formula & symmetry & method & result \\
\hline
Gd8P3OS4 & R-3m & ML-r²SCAN+rVV10 & spectral reflectance R(λ) at 550 nm 16.0 % \\
tetragonal BaPd$_{2}$BiSb & I4mm, No. 107 & ML-r²SCAN & L* value 72.2 \\
SeAl4V & F-43m & ML-r²SCAN & mean atomic volume 17.5 Å3/atom \\
tetragonal Sr$_{4}$Mg$_{7}$ScGa$_{32}$ & P4/nbm, No. 125 & ML-r²SCAN & stiffness matrix element C$_{12}$ 40 GPa \\